# A fitted model's guesses for real and hypothetical materials

compound; method; remark; n-type SBH [eV]
I4/mmm Gd2BiO2(001) on P-3m1 SrZn2P2(0001); ML-r²SCAN+rVV10 with HSE06 band edges; "this method failed a lab check; 4f levels left out"; 0.52
trigonal CuScS2(11-20) with a hexagonal NbAu2(11-20) overlayer; ML-r²SCAN+rVV10 with HSE06 band edges; this method failed a lab check; 0.77
P63/mmc Zr(10-10) on P-42m AgIn5Se8(001), fit 2; ML-r²SCAN+rVV10 with HSE06 band edges; this method failed a lab check; 0.63
cubic Na2O(111) with a hexagonal TaSi2(10-10) overlayer; ML-r²SCAN+rVV10 with HSE06 band edges; this method failed a lab check; 0.43
rhombohedral RbYS2(10-14) with a cubic PrPt2(100) overlayer; ML-r²SCAN+rVV10 with HSE06 band edges; "this method failed a lab check; 4f levels left out"; 0.66
I41/amd YSi2(001) on R-3m LiRhO2(0001); ML-r²SCAN+rVV10 with HSE06 band edges; this method failed a lab check; 1.89
cubic BN(110) with a hexagonal NbSe2(0001) overlayer; ML-r²SCAN+rVV10 with HSE06 band edges; this method failed a lab check; 3.50
cubic CsPbCl3(110) with a cubic Au(111) overlayer; ML-r²SCAN+rVV10 with HSE06 band edges; this method failed a lab check; 1.01
cubic RbF(100) with a cubic YH2(110) overlayer; ML-r²SCAN+rVV10 with HSE06 band edges; this method failed a lab check; 0.35
orthorhombic CaNb2O6(100) with a W(110) [Im-3m] overlayer; ML-r²SCAN+rVV10 with HSE06 band edges; this method failed a lab check; 1.75
hexagonal Si3N4(10-10) with a cubic VH2(111) overlayer; ML-r²SCAN+rVV10 with HSE06 band edges; this method failed a lab check; 3.78
orthorhombic Bi2TeO5(100) with a tetragonal VNi3(101) overlayer; ML-r²SCAN+rVV10 with HSE06 band edges; this method failed a lab check; 1.01